Machine-learning estimates, not calculations

cubic FeNi3(111)/cubic CoSi(110)
functional: estimated r2SCAN+rVV10
interfacial work of separation: 3.76 J/m^2

rhombohedral Ni3S2(01-12)/hexagonal Re(10-11)
functional: estimated r2SCAN+rVV10
interfacial work of separation: 4.03 J/m^2

D019 Ti3Al(10-10)/high-temperature BaGeO3(001)
functional: estimated r2SCAN+rVV10
remark: this method failed a lab check: work of separation
interfacial work of separation: 2.1 J/m^2

Pbam Ru5Si3(010) on P63/mmc NbSe2(0001)
functional: estimated r2SCAN+rVV10
interfacial work of separation: 1.52 J/m^2

cubic ZrB12(111)/cubic CdTe(110)
functional: estimated r2SCAN+rVV10
remark: this method failed a lab check: work of separation
interfacial work of separation: 0.94 J/m^2

hexagonal TaSi2(10-10)/cubic InSb(100)
functional: estimated r2SCAN+rVV10
remark: this method failed a lab check: work of separation
interfacial work of separation: 1.83 J/m^2

cubic LaH2(111)/3C-Ag(111)
functional: estimated r2SCAN+rVV10
interfacial work of separation: 1.63 J/m^2

orthorhombic PtSi(011)/trigonal AgScSe2(0001)
functional: estimated r2SCAN+rVV10
remark: this method failed a lab check: work of separation
interfacial work of separation: 1.34 J/m^2

cubic LiZn(100)/A15 Cr3Si(110)
functional: estimated r2SCAN+rVV10
interfacial work of separation: 3.27 J/m^2

Fm-3m Co2MnSi(111) on P63/mmc Ta2GaC(0001)
functional: estimated r2SCAN+rVV10
interfacial work of separation: 4.86 J/m^2

rutile-type RuO2(100)/rhombohedral LiCoO2(0001)
functional: estimated r2SCAN+rVV10
remark: this method failed a lab check: work of separation
interfacial work of separation: 1.14 J/m^2

hexagonal Mg(0001)/hexagonal MoP(0001)
functional: estimated r2SCAN+rVV10
interfacial work of separation: 3.36 J/m^2

cubic NbC(100)/cubic Ca(111)
functional: estimated r2SCAN+rVV10
interfacial work of separation: 1.7 J/m^2

cubic LuS(100)/trigonal AgScSe2(10-12)
functional: estimated r2SCAN+rVV10
remark: this method failed a lab check: work of separation
interfacial work of separation: 1.21 J/m^2

cubic InP(100)/cubic LaN(100)
functional: estimated r2SCAN+rVV10
interfacial work of separation: 1.24 J/m^2

half-Heusler TaRuSb(100)/tetragonal MgSiAs2(001)
functional: estimated r2SCAN+rVV10
interfacial work of separation: 2.25 J/m^2